A fitted model's guesses.

ML-r2SCAN meta-GGA predicts that CaLa₂Zn₂ (space group Cmcm) has an estimated band gap of 0.00 eV.